Estimated by a model fitted to DFT

LaSeF(0001) (P63/mmc) deposited on As2Te3(001) (C2/m) / estimated r2SCAN+rVV10 / ideal work of separation 0.4 J/m²
Li2PdO2(001) (Immm) deposited on MgO(100) (Fm-3m) / estimated r2SCAN+rVV10 / ideal work of separation 1.1 J/m²
TaSe3(10-1) (P21/m) deposited on KErS2(0001) (R-3m) / estimated r2SCAN+rVV10 (remark: this method failed a lab check: work of separation) / ideal work of separation 0.3 J/m²
SrSn(010) (Cmcm) deposited on HoTl(111) (Pm-3m) / estimated r2SCAN+rVV10 / ideal work of separation 1.2 J/m²
Ti(10-11) (P63/mmc) deposited on YbHg(110) (Pm-3m) / estimated r2SCAN+rVV10 / ideal work of separation 2.6 J/m²
Pbcn FeAl3Si2(100) on Fm-3m NbN(100) / estimated r2SCAN+rVV10 / ideal work of separation 1.8 J/m²
TiC(100) (Fm-3m) deposited on Cr(110) (Im-3m) / estimated r2SCAN+rVV10 / ideal work of separation 3.5 J/m²
PtIn2(110) (Fm-3m) deposited on SnSe(100) (Pnma) / estimated r2SCAN+rVV10 (remark: this method failed a lab check: work of separation) / ideal work of separation 0.8 J/m²
LaMg(110) (Pm-3m) deposited on Pb2ZrTiO6(100) (I4mm) [perovskite (110)] / estimated r2SCAN+rVV10 (remark: this method failed a lab check: work of separation) / ideal work of separation 3 J/m²
P-62m Pd2Si(11-21) on Fm-3m Ir(111) / estimated r2SCAN+rVV10 / ideal work of separation 4.2 J/m²
P6222 NbGe2(10-10) on P4/mmm NbIr(100) / estimated r2SCAN+rVV10 / ideal work of separation 4.5 J/m²
Ti3AlN(110) (Pm-3m) deposited on Co(0001) (P63/mmc) / estimated r2SCAN+rVV10 / ideal work of separation 4.4 J/m²
C(0001) (P63/mmc) deposited on ZrRh3(110) (Pm-3m) / estimated r2SCAN+rVV10 / ideal work of separation 1.3 J/m²
Co2MnSn(100) (Fm-3m) deposited on TeO3(10-11) (R-3c) / estimated r2SCAN+rVV10 (remark: this method failed a lab check: work of separation) / ideal work of separation 4.4 J/m²
ZrSiSe(001) (P4/nmm) deposited on Ti2N(110) (P42/mnm) / estimated r2SCAN+rVV10 / ideal work of separation 2.1 J/m²
Ni3S2(10-11) (R32) deposited on KMgH3(100) (Pm-3m) / estimated r2SCAN+rVV10 (remark: this method failed a lab check: work of separation) / ideal work of separation 0.7 J/m²
ScSb(100) (Fm-3m) deposited on IrSi(011) (Pnma) / estimated r2SCAN+rVV10 / ideal work of separation 1.6 J/m²
ScSb(100) (Fm-3m) deposited on RuTe2(100) (Pa-3) / estimated r2SCAN+rVV10 (remark: this method failed a lab check: work of separation) / ideal work of separation 0.6 J/m²
Cmcm BaPd(010) on Pnna GeAsSe(001) / estimated r2SCAN+rVV10 (remark: this method failed a lab check: work of separation) / ideal work of separation 1 J/m²
PdTe(10-10) (P63/mmc) deposited on Ta3B2(111) (P4/mbm) / estimated r2SCAN+rVV10 / ideal work of separation 2.7 J/m²
LiPd(10-11) (P-6m2) deposited on Pd2Si(11-21) (P-62m) / estimated r2SCAN+rVV10 / ideal work of separation 2.9 J/m²
Fm-3m ScB12(100) on R-3c Ga2O3(01-12) / estimated r2SCAN+rVV10 (remark: this method failed a lab check: work of separation) / ideal work of separation 3 J/m²
Fm-3m Mg2Ge(111) on P21/m In6S7(001) / estimated r2SCAN+rVV10 / ideal work of separation 0.6 J/m²
Fm-3m LaSb(100) on I4/mcm Hf2Si(001) / estimated r2SCAN+rVV10 / ideal work of separation 2.2 J/m²
TaAs(001) (I41md) deposited on TiSi2(001) (Cmcm) / estimated r2SCAN+rVV10 / ideal work of separation 3.8 J/m²
Rh2P(111) (Fm-3m) deposited on V3Si(100) (Pm-3n) / estimated r2SCAN+rVV10 / ideal work of separation 4 J/m²
Li2CeP2(0001) (P-3m1) deposited on MoTe2(0001) (P63/mmc) / estimated r2SCAN+rVV10 / ideal work of separation 0.4 J/m²
I41/amd YSi2(001) on P-3m1 CaZn2As2(10-11) / estimated r2SCAN+rVV10 (remark: this method failed a lab check: work of separation) / ideal work of separation 0.9 J/m²
Au(001) bonded to tungsten carbide-type MoC(10−10) / estimated r2SCAN+rVV10 (remark: this method has passed no lab check, and failed one on pairs that react) / ideal work of separation 2.8 J/m²
TiS3(001) (P21/m) deposited on SrCO3(101) (Pnma) / estimated r2SCAN+rVV10 / ideal work of separation 0.3 J/m²
I4/mmm Ca4Bi2O(001) on I4/mmm Cs2HgO2(001) / estimated r2SCAN+rVV10 / ideal work of separation 0.2 J/m²
HoS(100) (Fm-3m) deposited on Nb3Au(100) (Pm-3n) / estimated r2SCAN+rVV10 / ideal work of separation 2.2 J/m²